Surrogate-model predictions

GaSb-I, carbon interstitial beside silicon at an antimony site
functional: estimated HSE06
binding energy for all-neutral constituents: 0.71 eV

monoclinic Ga2O3, Cl_O-Cr_i complex
functional: ML-estimated HSE06
pair binding energy at total charge +4: -1.24 eV